Estimates for ideal, clean interfaces

Ba(110)/Y2Si2O7(110); ML-predicted r2SCAN+rVV10 (remark: this method failed a lab check: a work of adhesion's change between two substrates); interface separation energy 0.81 J m⁻²
P4/nmm Bi2OS2(001) on I-42d CuInS2(110); ML-predicted r2SCAN+rVV10; work of separation per unit area 0.39 J m⁻²